Estimates, from a fitted model

# ML-estimated band gap [electron volts]
BaCdSnSe3.7Te0.3, 2.1
K0.8AsSnO0.2, 0.72
Ir0.134Pd0.536S2, 1.1
Ga6KCsGe3Te14, 1.2
P2/c Na3PrO4, 3.4
Sc2Sr2O5, 5.4
Rb4Mn3CoCl12, 3.9
La2LiNa3BaO6, 4.6
P-31c NaGaSe6F2, 2.1
NaB5HgO9, 3.5
Tm4Si3Se12, 2.0
PtK2O3, 1.4
SnS1.8Se0.2, 1.9
Cs2Cr2W3O16, 2.4
Ag2Cd0.97Hg0.03GeTe4, 0.72
CaSc1.6Nd0.4O4, 5.5
Cu1.96Ag0.04CdSiS4, 2.6
PdLu4Ba2Se9S, 1.3
Pd3Na2S4, 1.3
RbAlSe2, 3.5
Ca3Ge1.84Cr0.16P4, 1.3
Ag2SrGeSe4, 1.4
Al0.96Ga0.04As0.556Sb0.444, 1.6
ZrRb3Br6Cl, 3.5
Zn0.94Sr0.06S, 3.5
Co2.9Ni0.1O4, 1.5
Fe2Cs3I9, 2.0
Cu8GeO6, 1.9
MnTe1.8Se0.2, 0.71
Cu7Ge0.25Si0.75Se5I, 1.6
P21/c Rb1.8K1.2BS3, 3.5
GaAsS4, 2.8